# Neural-network predictions for possibly hypothetical materials

an ML model of the study of adsorption in HSE06+D4 (starting from r2SCAN+rVV10's structures) predicts that the (010) Ag2C6H3O4SBr·H2O surface (P2_1/c, monoclinic) has an energy of adsorption of CO from the D4-corrected HSE06 hybrid functional of -0.35 eV.
ML-RPBE predicts that the (0001) YScMg2Au4 surface (R-3m, rhombohedral) has a RPBE ΔE_ads(*H) of -0.17 eV.
ML-r2SCAN predicts that the (100) Ba3ZnSi2 surface (P2_1/c, monoclinic) has an OH adsorption energy (r2SCAN) of -1.71 eV.
ML-RPBE predicts that the (10-10) Cs3TlAu6Se5 surface (P31m, trigonal) has a DFT-RPBE OH adsorption energy of 0.98 eV.
ML-r2SCAN predicts that the (110) surface of ZrAu2Zn (Fm-3m) has an OOH adsorption energy (r2SCAN) of 2.06 eV.
ML-r2SCAN predicts that the (10-10) Sc3Zr3PdTe2 surface (P-62m, hexagonal) has a fluorine adsorption energy calculated with the r²SCAN functional of -3.28 eV.
ML-r2SCAN gives the (111) Rh3Ge7 surface (Im-3m, cubic) a H2O adsorption energy (r2SCAN) of -0.50 eV.
ML-r2SCAN gives the (0001) YZrPd4Al2 surface (P-6m2, hexagonal) a nitrogen adsorption energy calculated with the r²SCAN functional of -1.80 eV.
ML-RPBE predicts that the (100) surface of NiZn2Si2 (C2/m) has a RPBE ΔE_ads(*C) of 3.52 eV.
an ML model of the study of adsorption in HSE06+D4 (starting from r2SCAN's structures) predicts that the (001) Zr3TaPd8 surface (Fddd, orthorhombic) has an energy change on sulfur adsorption using the HSE06 hybrid functional with Grimme's D4 dispersion of -2.68 eV.
ML-RPBE gives the (100) copper surface a DFT-RPBE CO adsorption energy of -0.63 eV.
ML-RPBE predicts that the (20-1) Ba6Cu3As surface (P2_1/m, monoclinic) has a RPBE ΔE_ads(*N) of -0.61 eV.
ML-RPBE predicts that the (001) AuRh3O6 surface (I4_1/amd, tetragonal) has a RPBE ΔE_ads(*Cl) of -0.11 eV.
ML-r2SCAN predicts that the (10-1) Cs5RbRhTe2 surface (P2_1, monoclinic) has a nitrogen adsorption energy calculated with the r²SCAN functional of 0.41 eV.
ML-RPBE gives the (110) RaCN2 surface (I-42d, tetragonal) a DFT-RPBE OH adsorption energy of 0.83 eV.
ML-r2SCAN predicts that the (331) NiTe7 surface (Fm-3m, cubic) has a hydrogen adsorption energy calculated with the r²SCAN functional of 0.13 eV.
an ML model of the study of adsorption in HSE06 (starting from r2SCAN+rVV10's structures) gives the (10-1) InGeTaS5 surface (P-1, triclinic) an E_ads(S) from HSE06 of 0.78 eV.
an ML model of the study of adsorption in HSE06 (starting from r2SCAN's structures) gives the (11-20) NbWFe4 surface (P6_3mc, hexagonal) an E_ads(H) from HSE06 of -0.92 eV.
an ML model of the study of adsorption in HSE06+D4 (starting from r2SCAN's structures) predicts that the (110) surface of Al2Rh (I4/mmm) has an energy of adsorption of H2O from the D4-corrected HSE06 hybrid functional of -0.66 eV.
an ML model of the study of adsorption in HSE06+D4 (starting from r2SCAN's structures) predicts that the (110) Ti2WAu surface (P4/mmm, tetragonal) has an energy change on oxygen adsorption using the HSE06 hybrid functional with Grimme's D4 dispersion of -2.87 eV.
ML-RPBE predicts that the (111) Zr2CrRh surface (P4/mmm, tetragonal) has a RPBE ΔE_ads(*O) of -2.56 eV.
ML-RPBE gives the (010) surface of Cu8Si4P9Se3 (P21/m) a RPBE ΔE_ads(*H) of -0.49 eV.
ML-RPBE gives the (110) Hf2ZrSc2N4 surface (P4_2mc, tetragonal) a DFT-RPBE OH adsorption energy of -2.01 eV.
ML-RPBE predicts that the (100) Sc3AlN surface (Pm-3m, cubic) has a RPBE ΔE_ads(*H) of -0.81 eV.
ML-r2SCAN gives the (10-10) GeGa surface (P6_3/mmc, hexagonal) a sulfur adsorption energy calculated with the r²SCAN functional of -0.58 eV.
an ML model of the study of adsorption in HSE06+D4 (starting from r2SCAN's structures) gives the (20-21) B3AsS2 surface (P-3m1, trigonal) an energy change on fluorine adsorption using the HSE06 hybrid functional with Grimme's D4 dispersion of -0.88 eV.
ML-RPBE predicts that the (11-24) LiIn8Rh7 surface (P6_3/mmc, hexagonal) has a RPBE ΔE_ads(*N) of 0.71 eV.
ML-RPBE gives the (02-21) surface of Ti4Al7Zn10Ni (P3) a RPBE ΔE_ads(*N) of -1.56 eV.
an ML model of the study of adsorption in HSE06 (starting from r2SCAN's structures) predicts that the (10-11) Au2GaSb3 surface (R-3, rhombohedral) has an E_ads(O) from HSE06 of 1.01 eV.
an ML model of the study of adsorption in HSE06+D4 (starting from r2SCAN+rVV10's structures) gives the (010) Bi4Se3O3 surface (Pmc2_1, orthorhombic) an energy of adsorption of CO from the D4-corrected HSE06 hybrid functional of -0.28 eV.
ML-RPBE gives the (001) surface of HfFe4Ge6 (I-42m) a RPBE ΔE_ads(*H) of -0.41 eV.
ML-r2SCAN gives the (111) orthorhombic calcium stannate surface a hydrogen adsorption energy calculated with the r²SCAN functional of -0.81 eV.